## Tb2Cu(CrO4)2(TeO3)2 (space group P-1)
ML-r2SCAN shifted to the HSE06 gap results
remark: 4f levels left out
predicted absorption onset energy minus bandgap: 0.081 eV

## CsZr2O5 (space group Pmmn)
ML-r2SCAN+U shifted to the HSE06 gap results
predicted absorption onset energy minus bandgap: 0.099 eV

## La2Sn2O7 (space group P-1)
ML-r2SCAN shifted to the HSE06 gap results
predicted absorption onset energy minus bandgap: 0.240 eV

## YSc3Se5S (space group I41cd)
ML-r2SCAN+rVV10 shifted to the HSE06 gap results
predicted absorption onset energy minus bandgap: 1.012 eV

## NaClO2 (space group P42/ncm)
ML-r2SCAN+rVV10 shifted to the HSE06 gap results
predicted absorption onset energy minus bandgap: 0.814 eV

## Cs4V6ZnCu4O18 (space group P21/c)
ML-r2SCAN+U shifted to the HSE06 gap results
predicted absorption onset energy minus bandgap: 0.046 eV

## NpMoO6 (space group C2/m)
ML-r2SCAN shifted to the HSE06 gap results
predicted absorption onset energy minus bandgap: 0.606 eV

## W2H10As2Cl2O4 (space group R-3c)
ML-r2SCAN+rVV10 shifted to the HSE06 gap results
predicted absorption onset energy minus bandgap: 0.132 eV

## CeTh4S10 (space group P1)
ML-r2SCAN shifted to the HSE06 gap results
predicted absorption onset energy minus bandgap: 0.145 eV

## Rb3SeF7 (space group P4/mbm)
ML-r2SCAN shifted to the HSE06 gap results
predicted absorption onset energy minus bandgap: 0.047 eV

## C9H11ScO2S (space group P-1)
ML-r2SCAN+rVV10 shifted to the HSE06 gap results
predicted absorption onset energy minus bandgap: 0.071 eV

## Sb8H8Br2Ge4Pd (space group P-1)
ML-r2SCAN+rVV10 shifted to the HSE06 gap results
predicted absorption onset energy minus bandgap: 0.215 eV

## Fr2SrCaF6 (space group P21/c)
ML-r2SCAN shifted to the HSE06 gap results
predicted absorption onset energy minus bandgap: 0.113 eV

## CaPb2O5 (space group Cmcm)
ML-r2SCAN shifted to the HSE06 gap results
predicted absorption onset energy minus bandgap: 0.584 eV

## RbSb2O4(NbO4) (space group C2/c)
ML-r2SCAN shifted to the HSE06 gap results
predicted absorption onset energy minus bandgap: 0.345 eV

## Cs2KTlSb2 (space group P4122)
ML-r2SCAN+rVV10 shifted to the HSE06 gap results
predicted absorption onset energy minus bandgap: 0.204 eV

## TlS (space group C2/c)
ML-r2SCAN+rVV10 shifted to the HSE06 gap results
predicted absorption onset energy minus bandgap: 0.445 eV

## Ba2InPuO6 (space group P-1)
ML-r2SCAN shifted to the HSE06 gap results
predicted absorption onset energy minus bandgap: 0.260 eV

## PbRuF7 (space group P-1)
ML-r2SCAN+rVV10 shifted to the HSE06 gap results
predicted absorption onset energy minus bandgap: 0.064 eV

## SrMoF6 (space group P-31c)
ML-r2SCAN+U shifted to the HSE06 gap results
predicted absorption onset energy minus bandgap: 2.499 eV

## C6H14S2O9 (space group C2/c)
ML-r2SCAN+rVV10 shifted to the HSE06 gap results
predicted absorption onset energy minus bandgap: 0.283 eV

## LiInF4 (space group P-6)
ML-r2SCAN shifted to the HSE06 gap results
predicted absorption onset energy minus bandgap: 0.202 eV

## CsCdBrCl2 (space group P4/mmm)
ML-r2SCAN+rVV10 shifted to the HSE06 gap results
predicted absorption onset energy minus bandgap: 0.773 eV

## Na3ScBi2 (space group Ibam)
ML-r2SCAN+rVV10 shifted to the HSE06 gap results
predicted absorption onset energy minus bandgap: 0.407 eV